Within ML-DD-RSH-CAM, antisite germanium on the strontium sublattice in SrGeN2 in I-42d (remark: further charges may be stable) is found to have a (0/+) donor level above the valence band of 1.4 eV.
Within ML-r²SCAN with HSE06 band edges, fluorine substituting for selenium in Ba4Se3S in I4/mmm (remark: further charges may be stable) is found to have a (0/+) donor level above the valence band of 2.8 eV.
Aluminum substituting for silicon in Ca3SiO in Pnma was studied in ML-DD-RSH-CAM (remark: further charges may be stable), where its (0/+) donor level above the valence band equals 0.0 eV.
Vanadium substituting for scandium in ScCrS3 in Pnma was studied in ML-HSE (remark: further charges may be stable), where its (0/+) donor level above the valence band equals 0.0 eV.
Within ML-r²SCAN with HSE06 band edges, As vacancy in MgGeAsP in Cc (remark: further charges may be stable) is found to have a (0/+) donor level above the valence band of 0.5 eV.
Barium substituting for cadmium in Cd2ScSbO6 in P21/c was studied in ML-DD-RSH-CAM (remark: further charges may be stable), where its (0/+) donor level above the valence band equals 1.3 eV.
Within ML-DD-RSH-CAM, silicon substituting for gallium in Ca6GaN5 in P63/mcm (remark: further charges may be stable) is found to have a (0/+) donor level above the valence band of 2.1 eV.
Tin substituting for bismuth in RbBiO2 in R-3m was studied in ML-DD-RSH-CAM (remark: further charges may be stable), where its (0/+) donor level above the valence band equals 2.6 eV.